Estimates from a network trained on simulations (not first-principles results)

tetragonal O4TiZn2 by ML-r2SCAN meta-GGA → elastic constant (C12) 98 GPa
Be6FeN5 (P43212) by ML-r2SCAN meta-GGA → elastic constant (C12) 115 GPa
CsMo2O8Sc (P-3m1) by ML-r2SCAN meta-GGA → elastic constant (C12) 35 GPa
As4Ba2Yb (P-4) by ML-r²SCAN+rVV10 → elastic constant (C12) 28 GPa
Sb3Sc2V (I4/mmm) by ML-r²SCAN+rVV10 → elastic constant (C12) 54 GPa
PtTi2 (Fd-3m) by ML-r2SCAN meta-GGA → elastic constant (C12) 124 GPa
Li3TaTe4 (P-43m) by ML-r²SCAN+rVV10 → elastic constant (C12) 7 GPa
Ag2MnO8Ru2Ti3 (Amm2) by ML-r2SCAN meta-GGA → elastic constant (C12) 122 GPa
B3Co4Pb (R-3m) by ML-r2SCAN meta-GGA → elastic constant (C12) 129 GPa
Al7Ca2CrO17Te (P-1) by ML-r²SCAN+U and HSE06 → elastic constant (C12) 94 GPa
Cr3GdOSZr (Pm-3m) by ML-r2SCAN meta-GGA → elastic constant (C12) 66 GPa
AuTe2Y6 (Pnma) by ML-r²SCAN+rVV10 → elastic constant (C12) 45 GPa
MgSr3 (P4/mmm) by ML-r2SCAN meta-GGA → elastic constant (C12) 9 GPa
HfO9V3 (Cc) by ML-r²SCAN+U → elastic constant (C12) 20 GPa
LaRhGe (P4/nmm) by ML-r2SCAN meta-GGA → elastic constant (C12) 64 GPa
IrMoPt6 (P4/mmm) by ML-r2SCAN meta-GGA → elastic constant (C12) 233 GPa